Learned estimates of DFT results for real and hypothetical materials (not first-principles results):

[an ML model of the study of adsorption in HSE06+D4 (starting from r²SCAN's structures)] YCu2ScS4 in P2/m, (11-3) surface: E_ads of CO (HSE06+D4) = -0.72 eV
[ML-RPBE] MgPt3Si4 in P2_1/m, (1 0 0)-oriented surface: adsorption energy of atomic sulfur at the GGA-RPBE level = -1.17 eV
[ML-RPBE] AlGa2Fe5Co6Ge2 in Cmmm, (010) surface: adsorption energy of atomic nitrogen at the GGA-RPBE level = -0.22 eV
[an ML model of the study of adsorption in HSE06 (starting from r²SCAN's structures)] Ge4Pd in Ccce, (0 1 0)-oriented surface: H2O adsorption energy (HSE06) = -0.30 eV
[ML-RPBE] In2NiSi in F-43m, (1 1 0)-oriented surface: adsorption energy of atomic hydrogen at the GGA-RPBE level = -0.01 eV
[ML-RPBE] Cu3Si in Pm-3m, (1 1 1)-oriented surface: adsorption energy of atomic nitrogen at the GGA-RPBE level = 0.97 eV
[ML-BEEF-vdW, on RPBE's structures] Al18BIn17P36 in Pm, (0 0 1)-oriented surface: O adsorption energy (BEEF-vdW) = 0.07 eV
[ML-DFT (r2SCAN)] BiP2Sn in R-3m, (01-18)-oriented surface: DFT-r2SCAN adsorption energy of atomic sulfur = -0.35 eV
[ML-DFT (r2SCAN)] Cu2La3Nb3 in Cmcm, (1 0 1)-oriented surface: DFT-r2SCAN adsorption energy of atomic carbon = 0.85 eV
[ML-RPBE] Fe2Ru3 in R-3m, (0001)-oriented surface: E_ads of CH3 (RPBE) = 0.69 eV
[ML-RPBE] Bi3O12W2 in Pbcn, (1 0 0)-oriented surface: adsorption energy of atomic hydrogen at the GGA-RPBE level = -1.64 eV
[ML-DFT (r2SCAN)] TlGaTe2 in C2, (201) surface: DFT-r2SCAN adsorption energy of atomic nitrogen = 1.85 eV